Ca2Ac3Al2SbSe11 (Cmc21); ML-r2SCAN+rVV10 shifted to the HSE06 gap; real part of the complex refractive index at 589 nm 2.93
AlCaLiTe$_2$Cl$_6$F$_8$ (P$\bar{3}$1c); ML-r2SCAN shifted to the HSE06 gap; real part of the complex refractive index at 589 nm 1.83
CuNa$_2$CsBr$_2$F$_2$ (P1); ML-r2SCAN+rVV10 shifted to the HSE06 gap; real part of the complex refractive index at 589 nm 1.67
MnHCl$_3$ (Pnma); ML-r2SCAN+rVV10 shifted to the HSE06 gap; real part of the complex refractive index at 589 nm 1.80
LiPaNO5 (C2/c); ML-r2SCAN shifted to the HSE06 gap; real part of the complex refractive index at 589 nm 1.98
C14Cl10F3NO (P-1); ML-r2SCAN+rVV10 shifted to the HSE06 gap; real part of the complex refractive index at 589 nm 1.94
CsKZn8Sb6O24 (R3); ML-r2SCAN shifted to the HSE06 gap; real part of the complex refractive index at 589 nm 1.90
PdSiS$_3$ (C2/m); ML-r2SCAN+rVV10 shifted to the HSE06 gap; real part of the complex refractive index at 589 nm 2.78
calcium copper zirconium selenide CaCu$_2$ZrSe$_4$ (I222); ML-r2SCAN+rVV10 shifted to the HSE06 gap; real part of the complex refractive index at 589 nm 3.12
potassium scandium titanium sulfide K$_2$Sc$_2$TiS$_6$ (C2/m); ML-r2SCAN shifted to the HSE06 gap; real part of the complex refractive index at 589 nm 2.85
HgCsSiTe$_3$ (C2/m); ML-r2SCAN+rVV10 shifted to the HSE06 gap; real part of the complex refractive index at 589 nm 3.08
C6H7NO3Se (Pca21); ML-r2SCAN+rVV10 shifted to the HSE06 gap; real part of the complex refractive index at 589 nm 1.83